Learned estimates of DFT results for real and hypothetical materials

Crystal  Space group  System  Method  Remark  Result
K2Se3S22  C2  F on Se's site  ML-r2SCAN+rVV10 with HSE06 band edges  further charges may be stable  (+1/0) thermodynamic transition level above the valence band edge 0.7 eV
In$_3$Se$_4$S  P3m1  -  ML-r2SCAN+rVV10  -  formation energy from the elements -0.6 eV/atom
junction between SrTi$_{0.75}$Hf$_{0.25}$O$_3$ and Sr$_{0.5}$Ba$_{0.5}$ZrO$_3$ on KTaO$_3$(001)  -  -  an ML model of a dielectric-dependent hybrid+SOC  this method failed a lab check  valence band step from the second layer to the first layer 0.5 eV
HgCu$_{11}$Ti$_4$  Pm$\bar{3}$m  -  ML-r²SCAN  -  G 50 GPa
Ta4Ge  Cmmm  -  ML-r2SCAN, quasi-harmonic to first order  -  r²SCAN orientation-averaged coefficient of linear thermal expansion at 300 K 7 ×10⁻⁶ K⁻¹
Mg0.1875Zn0.8125O/In0.1875Al0.1875Ga0.625N on ZnO(0001)  -  -  ML-HSE06+SOC  this method failed a lab check  conduction band step from the first layer to the second layer -0.2 eV
PtAlMn$_2$Zr$_2$Lu$_2$  C222  -  ML-r²SCAN  -  incompressibility 93 GPa
K$_{0.52}$Se$_{0.36}$Te$_{0.12}$ glass  -  -  ML-r2SCAN+rVV10  a learned potential made the glass  ρ 4.0 g/cm^3
Ga$_2$MgSr$_8$  C2/m  (100) slab  ML-r²SCAN  -  vacuum work function 2.5 eV
junction between KSb$_{0.75}$Ta$_{0.25}$O$_3$ and Pb$_{0.5}$Ba$_{0.5}$TiO$_3$ on PbHf$_{0.75}$Ti$_{0.25}$O$_3$(001)  -  -  an ML model of a dielectric-dependent hybrid+SOC  this method failed a lab check  valence band step from the second layer to the first layer -1.1 eV
MnB on CdSe(10-10)  -  -  ML-r²SCAN  -  interface energy 2.5 J/m2
Zn$_6$Au$_5$Ni  Cmmm  -  ML-r²SCAN  -  formation energy from the elements -0.2 eV/atom